Task: estimate the ML-r2SCAN result for BaCaY₄Mg₆Zn₆ [Cc].
Answer: shear modulus G 24.8 GPa

Q: What does ML-r2SCAN+rVV10 give for Mg₅Ga₆S₁₃F₂ [Imm2]?
A: The shear modulus G is 26.6 GPa.

Task: estimate the ML-r2SCAN result for Lu₆Nb₈Al₁₂Co₃Si₈ [I4/mmm].
Answer: shear modulus G 92 GPa

Task: estimate the ML-r2SCAN+rVV10 result for ScZr₂Te₂ [I4mm].
Answer: shear modulus G 37.5 GPa

Task: estimate the ML-r2SCAN result for Y₂GeS [R3̄m].
Answer: shear modulus G 49 GPa

Q: What does ML-r2SCAN+rVV10 give for BaPtBi [C2/m]?
A: The shear modulus G is 19.8 GPa.

Q: What does ML-r2SCAN give for V₂Zn₂C [R3̄m]?
A: The shear modulus G is 84 GPa.

Task: estimate the ML-r2SCAN result for SbSnBr₅ [P2₁].
Answer: shear modulus G 3.80 GPa